RhPd4Pt5 (P4/mmm) / ML-r2SCAN / compression modulus: 229 GPa
amorphous Si23Ge29P41Te7 / ML-r2SCAN with HSE06's shift (remark: a learned potential made the glass; this method failed a lab check) / predicted band gap energy by the Tauc method: 0.85 eV
interface of In₀.₆₈₇₅Ga₀.₃₁₂₅As₀.₅P₀.₅ with GaAs₀.₇₅Sb₀.₂₅ grown on InP(001) / ML-HSE06 + spin-orbit coupling (remark: this method failed a lab check) / CBO (GaAs₀.₇₅Sb₀.₂₅ relative to In₀.₆₈₇₅Ga₀.₃₁₂₅As₀.₅P₀.₅): 0.11 eV
NaSrAsO₄ (Cmcm), Sr_Na defect / ML-HSE06 (remark: further charges may be stable) / (0/1+) charge transition level above the VBM: 5.08 eV
Pu₂ScNa₃S₆ (C2/m), V_S defect, under the most favorable growth conditions for the defect / ML-r2SCAN+rVV10 with HSE06 band edges (remark: further charges may be stable) / formation energy with the Fermi level at midgap: 1.14 eV
Ga₇ScO₁₂ (R3̄), (011̄8) face / ML-r2SCAN / VBM depth below vacuum: 6.66 eV
MnYCsSe₃ (Cmcm), evaluated at temperature T = 300 K / ML-r2SCAN+rVV10 / κL (isotopically pure): 1.67 W m⁻¹ K⁻¹
Al₆TmCa (P4/mmm), (001) face / an ML model of the study of adsorption in HSE06+D4 (starting from r2SCAN's structures) / E_ads of CO (HSE06+D4): -1.43 eV
Hf-Al-Mg-O glass (cation ratio Hf:Al:Mg = 58:31:11) / ML-r2SCAN+rVV10 (remark: a learned potential made the glass) / ΔEf: -3.52 eV per atom
glassy iron-cobalt-silicon-boron (55 at.% Fe, 6 at.% Co, 11 at.% Si and 28 at.% B) / ML-r2SCAN (remark: a learned potential made the glass) / density: 6.82 g/cm3
B-Si-Al-O glass (cation ratio B:Si:Al = 43:40:17) / ML-r2SCAN with HSE06's shift (remark: a learned potential made the glass; this method failed a lab check) / predicted band gap energy by the Tauc method: 7.50 eV
GaAl₃P₄ (P4̄3m), Ga and Al on each other's sites, charge: 0 / ML-r2SCAN / swap energy ΔE_swap for two nearby atoms: -0.07 eV